a-Al₂O₃ with a Sb₃Ru overlayer
functional: ML-r2SCAN
remark: a learned potential made the glass; this method failed a lab check
Φm,eff: 4.73 eV